{"compound": "Mn4BeZn3F24", "space_group": "P-1", "method": "ML-r2SCAN+rVV10", "electron effective mass [m_0]": 4.7}
{"compound": "Al2Ca3O8Zr", "space_group": "P-3m1", "method": "ML-r²SCAN", "electron effective mass [m_0]": 0.96}
{"compound": "F6Mn2SiTe", "space_group": "C2", "method": "ML-r2SCAN+U", "electron effective mass [m_0]": 0.67}
{"compound": "HI2La", "space_group": "P6_3/mmc", "method": "ML-r2SCAN+rVV10", "electron effective mass [m_0]": 1.48}
{"compound": "V4Zn4Fe3CuO16", "space_group": "Cmcm", "method": "ML-r²SCAN", "electron effective mass [m_0]": 9.2}
{"compound": "As8Fe9Mg3O32", "space_group": "P-1", "method": "ML-r2SCAN+U", "electron effective mass [m_0]": 0.51}
{"compound": "LaN3W", "space_group": "C2/c", "method": "ML-r²SCAN", "electron effective mass [m_0]": 1.94}
{"compound": "GaO4Sb", "space_group": "P2_1/c", "method": "ML-r2SCAN+rVV10", "electron effective mass [m_0]": 0.267}
{"compound": "Al15GaHf3Mg24N36", "space_group": "P1", "method": "ML-r²SCAN", "electron effective mass [m_0]": 0.34}
{"compound": "GaIrLiV", "space_group": "P1", "method": "ML-r²SCAN", "electron effective mass [m_0]": 0.78}
{"compound": "F6PtPu", "space_group": "P-1", "method": "ML-r²SCAN", "electron effective mass [m_0]": 13.4}
{"compound": "Be2O4Y", "space_group": "C2/c", "method": "ML-r²SCAN", "electron effective mass [m_0]": 3.6}